Estimates, from a fitted model

Short answer: ML-estimated E_g^dir of K₂PdC₁.₉Si₀.₁ is 2.5 eV.
AlBi₀.₀₆P₀.₉₄ / ML-estimated direct band gap / 1.00 eV